A fitted model's guesses for real and hypothetical materials:

Crystal & Theory & Remark & ΔE$_{form}$ [eV per atom] \\
\hline
a-(La$_2$O$_3$)$_{0.341}$(Ta$_2$O$_5$)$_{0.285}$(SiO$_2$)$_{0.374}$ & ML-DFT (r2SCAN) & a learned potential made the glass & -3.31 \\